Learned estimates of DFT results:

Within ML-r2SCAN, the HfZr2Ge3O12 (210) surface (space group I-4, No. 82) is found to have a specific surface energy of 1.5 J/m^2. Within ML-r2SCAN+rVV10, the (100) surface of KHTc2O7 (space group P-1) is found to have a specific surface energy of 0.2 J/m^2. the intermetallic RuInGa2 (001) surface (space group P4_2/mnm, No. 136) was studied in ML-r2SCAN+rVV10, where its specific surface energy equals 1.6 J/m^2. The (0001) surface of Sc4Ag3 (space group R-3m) was studied in ML-r2SCAN, where its specific surface energy equals 1.2 J/m^2. The (001) face of MgBe3Te4 (magnesium beryllium telluride) (space group P2_1, No. 4) was studied in ML-r2SCAN+rVV10, where its specific surface energy equals 0.5 J/m^2. the Ti6Co3Cu5MoRh5 (40-1) surface (space group P2/m, No. 10) was studied in ML-r2SCAN, where its specific surface energy equals 2.3 J/m^2. Within ML-r2SCAN, the (102) face of MgAl2SnN4 (magnesium aluminum tin nitride) (space group I-42m, No. 121) is found to have a specific surface energy of 2.2 J/m^2. the RbKPbMgBr2Cl4 (010) surface (space group P-1, No. 2) was studied in ML-r2SCAN+rVV10, where its specific surface energy equals 0.3 J/m^2. the Hf6SiN3 (10-4) surface (space group P2_1/m, No. 11) was studied in ML-r2SCAN, where its specific surface energy equals 1.8 J/m^2. Within ML-r2SCAN, the Ca3SbSn3 (001) surface (space group C2/m, No. 12) is found to have a specific surface energy of 0.5 J/m^2. Within ML-r2SCAN, the (100) face of Co4CuAg3Se8 (cobalt copper silver selenide) (space group I-42d, No. 122) is found to have a specific surface energy of 0.5 J/m^2. Within ML-r2SCAN, the Zn3Cd3SiGeAs2P2 (010) surface (space group Pmmn, No. 59) is found to have a specific surface energy of 0.6 J/m^2.